Surrogate-model predictions for real and hypothetical materials (not first-principles results)

At the ML-r2SCAN level, Hf3Cu4Sn2(0001) (space group P-62m) shows a work function of 4.4 eV.
At the ML-r2SCAN level, CdSnO3 (space group R-3) (at 300 K) shows an isotopically pure lattice thermal conductivity of 8 W/(m K).
According to ML-r²SCAN on a learned potential's paths, V_Rh migration in RhTe5 (space group Cmmm) (path: the easiest) has a migration barrier of 2.0 eV.
At the ML-r2SCAN level, LiSrMgInO4 (space group Imma) shows a shear modulus of 66 GPa.
At the ML model of a dielectric-dependent hybrid with spin–orbit coupling level, β-Al1.25Ga0.75O3/β-Al1.25In0.5Ga0.25O3 on β-Al0.5Ga1.5O3(−201) (remark: this method failed a lab check) shows a hole barrier from the first layer into the second of -0.4 eV.
According to ML-r²SCAN+U+rVV10, MnGa(AsF6)F6(101) (space group P1) has an ionization energy of 9.7 eV.
At the ML model of a learned potential level, amorphous Si64Mg30Ta6 oxide shows a density of 2.8 g/cm³.
According to ML-HSE06, PaAsS4 (space group C2) has an estimated band gap of 2.0 eV.
At the ML-r²SCAN with HSE06 band edges level, Pb replacing Bi in CaBi2O4 (space group C2/m) (remark: further charges may be stable) shows a transition level above valence band (0/-1) of 0.9 eV.
According to ML-r²SCAN+rVV10, MgB2(0001) covered by Cs2S3(010) (remark: this method failed a lab check) has a work of separation of 0.9 J/m².
According to ML-r²SCAN+rVV10, quasi-harmonic to first order, Bi2SbTe (space group P63/mmc) has a mean linear thermal expansion at 300 K by r2SCAN of 17 10⁻⁶/K.
At the ML-HSE06 level, BaMnTaN3 (space group C2/c) shows an electronic permittivity of 6.7.
At the ML-r2SCAN level, Fe4Ni7Bi (space group P-1) shows a plasma frequency of 4.0 eV.
According to ML-r²SCAN with HSE06 band edges, F on O's site in Sb2(SO4)3 (space group P21/c) (remark: further charges may be stable) has a transition level above valence band (+1/0) of 3.0 eV.
At the ML-r2SCAN level, palladium(IV) fluoride(010) (space group Fdd2) (from the bulk band edges) shows an ionization energy of 10.0 eV.
According to ML-r²SCAN+rVV10, Ba2SrCa3Te6 (space group C2/m) has a hole mass of 0.6 m_e.